{"compound": "La2MoO6", "space_group": "P42/mnm, No. 136", "system": "at 300 K", "method": "ML-r2SCAN meta-GGA", "isotopically pure lattice thermal conductivity [W/(m K)]": 2.53}
{"compound": "Ag3As2PS7", "space_group": "P21/m", "system": "at 300 K", "method": "ML-r²SCAN+rVV10", "isotopically pure lattice thermal conductivity [W/(m K)]": 0.55}
{"compound": "Na2Al5Ag3Se5O5", "space_group": "P-1, No. 2", "system": "at 300 K", "method": "ML-r2SCAN meta-GGA", "isotopically pure lattice thermal conductivity [W/(m K)]": 0.83}
{"compound": "LiNaCdSnSe4", "space_group": "I-4", "system": "temperature: 300", "method": "ML-r2SCAN meta-GGA", "mean lattice thermal conductivity with one isotope of each element at 300 K by the Boltzmann equation in r2SCAN [W/(m K)]": 1.74}
{"compound": "BaSrAl4O8", "space_group": "Imm2", "system": "at 300 K", "method": "ML-r2SCAN meta-GGA", "isotopically pure lattice thermal conductivity [W/(m K)]": 4.0}
{"compound": "Mg2Sn2As3P", "space_group": "C2, No. 5", "method": "ML-r2SCAN meta-GGA", "mean lattice thermal conductivity with one isotope of each element at 300 K by the Boltzmann equation in r2SCAN [W/(m K)]": 12.9}
{"compound": "Mn2Cu2PdF14", "space_group": "P-6, No. 174", "system": "at 300 K", "method": "ML-r²SCAN+U", "isotopically pure lattice thermal conductivity [W/(m K)]": 2.47}
{"compound": "K2ThGa2Se3S3", "space_group": "C2", "method": "ML-r²SCAN+rVV10", "mean lattice thermal conductivity with one isotope of each element at 300 K by the Boltzmann equation in r2SCAN [W/(m K)]": 0.76}
{"compound": "Si2TiS6", "space_group": "P42/mnm, No. 136", "method": "ML-r2SCAN meta-GGA", "mean lattice thermal conductivity with one isotope of each element at 300 K by the Boltzmann equation in r2SCAN [W/(m K)]": 5.5}
{"compound": "Cs3Na2SnAs3", "space_group": "Cmce, No. 64", "system": "at 300 K", "method": "ML-r²SCAN+rVV10", "isotopically pure lattice thermal conductivity [W/(m K)]": 0.74}
{"compound": "NiSc2O4", "space_group": "P4122", "system": "at 300 K", "method": "ML-r²SCAN+U", "isotopically pure lattice thermal conductivity [W/(m K)]": 17.2}
{"compound": "Tl2NiGeO5", "space_group": "P21, No. 4", "system": "at 300 K", "method": "ML-r²SCAN+U", "isotopically pure lattice thermal conductivity [W/(m K)]": 1.03}